Estimated by a model fitted to DFT

* baddeleyite-type HfO$_{2}$, complex of magnesium at the hafnium position and vanadium in an interstitial position: ML-estimated HSE06 hybrid DFT pair binding energy for Fermi level in the middle of the gap (energy released on pairing) 2.17 eV
* diamond cubic Si (Fd-3m), Pd on Si's site next to Zn on Si's site: estimated HSE06 hybrid DFT pair binding energy for (Pd$_{\mathrm{Si}}$-Zn$_{\mathrm{Si}}$)$^{-1}$ from Pd$_{\mathrm{Si}}^{0}$ + Zn$_{\mathrm{Si}}^{-1}$ (energy released on pairing) 1.36 eV
* wurtzite GaN (P6$_{3}$mc), complex of sulfur at the nitrogen position and yttrium at the gallium position (S$_{\mathrm{N}}$–Y$_{\mathrm{Ga}}$): ML-estimated HSE06 hybrid DFT pair binding energy for Fermi level at the valence band maximum (energy released on pairing) -0.15 eV
* α-Al$_{2}$O$_{3}$ (R$\bar{3}$c), complex of barium at the aluminum position and gallium at the aluminum position (Ba$_{\mathrm{Al}}$–Ga$_{\mathrm{Al}}$): ML-predicted HSE06 hybrid DFT pair binding energy for neutral defects (energy released on pairing) 0.22 eV
* bixbyite In$_{2}$O$_{3}$ (Ia$\bar{3}$), complex of arsenic at the indium position and zirconium at the indium position (As$_{\mathrm{In}}$–Zr$_{\mathrm{In}}$): ML-HSE06 hybrid DFT pair binding energy for (As$_{\mathrm{In}}$-Zr$_{\mathrm{In}}$)$^{+1}$ from As$_{\mathrm{In}}^{0}$ + Zr$_{\mathrm{In}}^{+1}$ (energy released on pairing) 0.26 eV
* 2H-MoS$_{2}$, complex of carbon at the sulfur position and indium at the molybdenum position (C$_{\mathrm{S}}$–In$_{\mathrm{Mo}}$): estimated HSE06 hybrid DFT pair binding energy for (C$_{\mathrm{S}}$-In$_{\mathrm{Mo}}$)$^{-1}$ from C$_{\mathrm{S}}^{0}$ + In$_{\mathrm{Mo}}^{-1}$ (energy released on pairing) 0.46 eV
* HfZrO4 (Pc), Ge on Hf's site next to Ta on Hf's site, an ordered alloy: surrogate HSE06 hybrid DFT pair binding energy for (Ge$_{\mathrm{Hf}}$-Ta$_{\mathrm{Hf}}$)$^{-2}$ from Ge$_{\mathrm{Hf}}^{-2}$ + Ta$_{\mathrm{Hf}}^{0}$ (energy released on pairing) 0.16 eV
* 4H-SiC (P63mc), B on C's site next to In on C's site: estimated HSE06 hybrid DFT pair binding energy for neutral defects (energy released on pairing) 1.59 eV